Surrogate-model predictions

| Compound | Symmetry | Case | Method | Remark | Result |
|---|---|---|---|---|---|
| AlN | - | missing Al atom complexed with Li on the Al site | ML-predicted HSE | shallow levels aren't counted | ε(0/-) − E<sub>v</sub> 1.67 eV |
| bixbyite In<sub>2</sub>O<sub>3</sub> | - | interstitial Co complexed with W on the In site | ML-estimated HSE | shallow levels aren't counted | ε(4+/3+) − E<sub>v</sub> 2.07 eV |
| GaN | - | interstitial Cu complexed with Re on the Ga site | ML-predicted HSE | shallow levels aren't counted | ε(3+/2+) − E<sub>v</sub> 1 eV |
| baddeleyite (O<sub>2</sub>Zr) | - | O self-interstitial complexed with S on the O site | ML-estimated HSE | shallow levels aren't counted | ε(6+/4+) − E<sub>v</sub> 0.65 eV |
| HfO2 | Pca21 | Mo on Hf's site next to Si on Hf's site | estimated HSE | shallow levels aren't counted | ε(6-/8-) − E<sub>v</sub> 6.07 eV |
| C | Fd-3m | interstitial C next to interstitial Ni | ML-estimated HSE | shallow levels aren't counted | ε(-/2-) − E<sub>v</sub> 5.19 eV |
| HfZrO4 | Pc | N on O's site next to W on Zr's site, an ordered alloy | surrogate HSE | shallow levels aren't counted | ε(-/2-) − E<sub>v</sub> 5.04 eV |
| rhombohedral AlLaO<sub>3</sub> | R-3c, rhombohedral | F on the O site complexed with Ag on the La site | ML-HSE | shallow levels aren't counted | ε(0/-) − E<sub>v</sub> 0.96 eV |
| ZrSiO4 | I41/amd | Fe on Zr's site next to Ga on Zr's site | estimated HSE | shallow levels aren't counted | ε(-/2-) − E<sub>v</sub> 1.73 eV |
| beta-Ga<sub>2</sub>O<sub>3</sub> | C2/m, monoclinic | Na on the Ga site complexed with Cl on the O site | surrogate HSE | shallow levels aren't counted | ε(0/-) − E<sub>v</sub> 1.08 eV |
| tetragonal O<sub>3</sub>SrTi | I4/mcm, tetragonal | Zn on the Sr site complexed with Si on the Ti site | estimated HSE | shallow levels aren't counted | ε(+/0) − E<sub>v</sub> 0.45 eV |
| corundum (Al<sub>2</sub>O<sub>3</sub>) | - | Ti on the Al site complexed with B on the Al site | ML-estimated HSE | shallow levels aren't counted | ε(-/2-) − E<sub>v</sub> 7.53 eV |
| zinc-blende GeSi | F-43m, cubic | Ru on the Si site complexed with Pd on the Si site, chemically ordered alloy | surrogate HSE | shallow levels aren't counted | ε(0/-) − E<sub>v</sub> 0.75 eV |
| rutile GeO2 | P42/mnm | Ta on Ge's site next to interstitial Ge | ML-HSE | shallow levels aren't counted | ε(5+/3+) − E<sub>v</sub> 1.78 eV |
| cubic AsB | F-43m, cubic | missing B atom complexed with In on the B site | ML-estimated HSE | shallow levels aren't counted | ε(0/-) − E<sub>v</sub> 0.67 eV |
| MgO | - | P on the Mg site complexed with N on the O site | ML-HSE | shallow levels aren't counted | ε(3+/2+) − E<sub>v</sub> 0.03 eV |